Surrogate-model predictions

According to estimated r2SCAN+rVV10, Ni(001) on TaB(111) (CrB structure) (remark: this method has passed no lab check, and failed one on pairs that react) has a W_sep of 4.68 J/m². At the estimated r2SCAN+rVV10 level, LaMg₂(110) deposited on BaPd(010) shows a W_sep of 1.1 J/m².